Estimated by a model fitted to DFT

- polar orthorhombic HfO2 in Pca21, hafnium–nitrogen complex (Hf_{i}–N_{i}): surrogate HSE06 hybrid DFT Eb (> 0 is attractive) for neutral pair from neutral constituents 3.04 eV